ML-r²SCAN predicts that a (100) slab of triclinic NdMoO4Cl (P-1) (remark: 4f levels left out) has an ionization potential of 8.47 eV.
ML-r²SCAN predicts that a (0001) slab of trigonal Ho2TeSe2 (P-3m1) (remark: 4f levels left out) has an ionization potential of 6.27 eV.
ML-r²SCAN+rVV10 gives the (0001) surface of P2Te2O (R-3m) an ionization potential of 4.83 eV.
ML-r²SCAN+rVV10 gives the (001) surface of ErVO3 (Pnma) (remark: 4f levels left out) an ionization potential of 3.74 eV.
ML-r²SCAN+rVV10 gives a (001) slab of tetragonal KTaN2 (P4/nmm) an ionization potential of 2.60 eV.
ML-r²SCAN+rVV10 predicts that the (0001) surface of HoGeSe3 (P-31m) (remark: 4f levels left out) has an ionization potential of 6.53 eV.
ML-r²SCAN+U gives the (121) surface of MgNi4O5 (I-4) an ionization potential of 5.12 eV.
ML-r²SCAN+rVV10 predicts that a (210) slab of monoclinic Na4HfTe4 (Pc) has an ionization potential of 4.87 eV.
ML-r²SCAN predicts that a (010) slab of orthorhombic Cs2Zn3GeP4 (C222) has an ionization potential of 1.32 eV.
ML-r²SCAN+rVV10 predicts that the (100) surface of Cs4MgPdTe4 (Ibam) has an ionization potential of 3.15 eV.
ML-r²SCAN gives a (001) slab of tetragonal ZnPtSe2 (P4_2/mmc) an ionization potential of 5.21 eV.
ML-r²SCAN predicts that a (100) slab of cubic Sr2ZrTiO6 (Fm-3m) has an ionization potential of 4.85 eV.